ML-r2SCAN+U+rVV10 gives triclinic Rb₂Ni₃O₇ (space group P-1) a formation enthalpy of -1.06 eV/atom.

ML-r2SCAN+D4 predicts that the (20-1) surface of SbS3 (space group P21/m) has a surface energy σ of 0.16 J m-2.

ML-HSE06, on the structure from r2SCAN predicts that GdRhO3 (space group R-3) has a high-frequency dielectric constant of 5.77.

ML-r2SCAN predicts that tetragonal Ag₂SiAs₂ (space group I-42d) (remark: without LO-TO splitting) has a highest Γ-point phonon frequency of 397 cm-1.

ML-r2SCAN+rVV10 gives two-layer TaO₂ (remark: this method failed a lab check) an energy per unit area required to separate the layers of 0.426 J m-2.

ML-r2SCAN gives a dilute V solute in fcc copper a dissolution energy from the elemental solute of 0.81 eV.

ML-HSE06, on the structure from r2SCAN gives orthorhombic lanthanum scandate (space group Pnma) an ε∞ (HSE06) of 4.32.

ML-HSE06 gives monoclinic YLu₃Sc₆O₁₄ (space group Cm) a predicted VBM–CBM gap of 0.85 eV.

ML-r2SCAN predicts that crystalline AgFe on amorphous HfO2 with 2 O/nm² between them (remark: a learned potential made the glass) has a work of separation W_sep without relaxation of 1.80 J m-2.

ML-DD-RSH-CAM gives a Fe atom occupying a Ca lattice site in cubic monocalcium aluminate (space group Fd-3m) (remark: further charges may be stable) a (0/1-) level relative to the valence band maximum of 6.90 eV.

ML-DD-RSH-CAM gives a Nb atom occupying a Ti lattice site in monoclinic Ca₂Ti₃O₈ (space group C2/m) (remark: further charges may be stable) a (1+/0) level relative to the valence band maximum of 4.55 eV.

ML-r2SCAN+rVV10 predicts that CuI3N2H4Cl3 (space group P-1) has a hole effective mass of 2.12 m_e.

ML-r2SCAN with HSE06's shift predicts that amorphous tantalum tungsten oxide (Ta₀.₈₆W₀.₁₄O₂.₅₇) (remark: a learned potential made the glass; this method failed a lab check) has a predicted optical gap E_opt from Tauc extrapolation of 4.32 eV.

ML-r2SCAN gives monoclinic Al₃MoN₃ (space group C2/c) a formation enthalpy of -1.05 eV/atom.

ML-r2SCAN+rVV10 predicts that amorphous In67Si28Ga5 oxide (remark: a learned potential made the glass) has a mass density (ρ) of 5.55 g cm⁻³.

ML-r2SCAN with HSE06 band edges gives a Ca-on-vanadium antisite in orthorhombic CaV₂TeO₈ (space group Cmmm) (growth conditions most conducive to defect formation) (remark: further charges may be stable) a formation energy with the Fermi level at midgap of 3.44 eV.

ML-optB86b-vdW gives orthorhombic LuInO₃ (space group Ibca) a predicted VBM–CBM gap of 1.96 eV.

ML-r2SCAN predicts that a (001)-oriented surface of orthorhombic Pd₅AgP₂ (space group Immm) has a r²SCAN adsorption energy of H of -0.23 eV.

ML-r2SCAN gives monoclinic Sr₂PdV₂O₈ (space group C2/m) a predicted VBM–CBM gap of 1.79 eV.

ML-r2SCAN+rVV10 gives amorphous silicon phosphorus lanthanum oxide (P/(Si+P+La) = 0.16, La/(Si+P+La) = 0.13) (remark: a learned potential made the glass) a mass density (ρ) of 2.84 g cm⁻³.

ML-r2SCAN+rVV10 predicts that trigonal ZnSbN (space group P3m1) (remark: without LO-TO splitting) has a highest Γ-point phonon frequency of 838 cm-1.

ML-r2SCAN predicts that the (110) surface of ErFe2Si2 (space group I4/mmm) has a r²SCAN adsorption energy of N of -1.05 eV.

ML-r2SCAN+rVV10 gives a-As-Te-Ge-Se (33 at.% Te, 22 at.% Ge and 12 at.% Se, balance As) (remark: a learned potential made the glass) a mass density (ρ) of 5.04 g cm⁻³.

ML-r2SCAN gives a neutral O monovacancy in trigonal Ca₃CoNb₂O₉ (space group P-3m1) (at the O-rich extreme) an energy of formation of 5.63 eV.